Machine-learning estimates, not calculations

We ran ML-predicted r²SCAN+rVV10 on hexagonal Co(10-10) on AgCuS(010) (remark: this method failed a lab check: work of separation) and found that its work of separation is 2.2 J/m².
We ran ML-predicted r²SCAN+rVV10 on CoGa3(100) on In4Te3(010) (remark: this method failed a lab check: work of separation) and found that its work of separation is 0.65 J/m².